Machine-learning estimates for real and hypothetical materials:

With ML-r2SCAN+rVV10, we obtain for AsH4I (space group P4/nmm) a distance to the next conduction band of 0.14 eV.

With ML-r²SCAN, we obtain for K7Rb2Zn6F21 (space group P-31c) a distance to the next conduction band of 1.32 eV.

Calculations on Ra2SnHfO6 (space group Fm-3m) with ML-r²SCAN yield a distance to the next conduction band of 1.02 eV.

Calculations on Cs2Mn2Te2S (space group C2/m) with ML-r2SCAN+rVV10 yield a distance to the next conduction band of 0.35 eV.

With ML-r²SCAN, we obtain for Be2HfO4 (space group C2/m) a distance to the next conduction band of 0.91 eV.

With ML-r²SCAN, we obtain for CaPtTeO6 (space group P42nm) a distance to the next conduction band of 0.33 eV.

Calculations on HgCdS2 (space group R3) with ML-r2SCAN+rVV10 yield a distance to the next conduction band of 2.39 eV.

Calculations on RbGaCr2O8 (space group P42/m) with ML-r²SCAN yield a distance to the next conduction band of 0.04 eV.

Calculations on La3AsTe3 (space group P63/m) with ML-r2SCAN+rVV10 yield a distance to the next conduction band of 0.11 eV.

With ML-r2SCAN+rVV10, we obtain for Cs3In2LuS6 (space group C2/m) a distance to the next conduction band of 0.71 eV.

Calculations on Rb6FCl5 (space group C2/m) with ML-r2SCAN+rVV10 yield a distance to the next conduction band of 1.81 eV.

With ML-r²SCAN, we obtain for HfCuAsO4 (space group P-1) a distance to the next conduction band of 0.52 eV.